Task: estimate the ML-r2SCAN with HSE06 band edges result for an O vacancy (V_O) in monoclinic Tm₂O₃ (thulium oxide) (C2/m) (Δμ at the growth limit of lowest defect ΔHf) (remark: further charges may be stable).
Answer: formation energy with Fermi level at valence band top (charge 0) 0.77 eV

Q: What does ML-r2SCAN+rVV10 with HSE06 band edges give for a S interstitial (Sᵢ) in monoclinic ordered CuTe₀.₅S₁.₅ (Cc) (Δμ at the growth limit of lowest defect ΔHf) (remark: further charges may be stable)?
A: The formation energy with Fermi level at valence band top (charge 0) is 1.62 eV.

Task: estimate the ML-r2SCAN+rVV10 with HSE06 band edges result for Tc vacancy in TcOS (I4cm) (in the growth that favours it most) (remark: further charges may be stable).
Answer: formation energy with Fermi level at valence band top (charge 0) 3.35 eV

Task: estimate the ML-r2SCAN with HSE06 band edges result for a Cr-for-As substitution (Cr_As) in orthorhombic ZnSiAsP (I2₁2₁2₁) (Δμ at the growth limit of lowest defect ΔHf) (remark: further charges may be stable).
Answer: formation energy with Fermi level at valence band top (charge 0) 1.58 eV